Surrogate-model predictions for known or invented materials.

When tetragonal zirconia-type HfO$_2$(101) with a Re(0001) overlayer is calculated with ML-r2SCAN+rVV10 with HSE06 band edges, the Schottky barrier Φ$_n$ is 2.4 eV.